These calculated values have been blurred a little, so none is exact

[approximate HSE06] zinc-blende GaAs [F-43m], Be_Ga-S_As pair: defect-pair binding energy for Be_Ga(-1) + S_As(+1) → Be_Ga–S_As(0) = 0.18 eV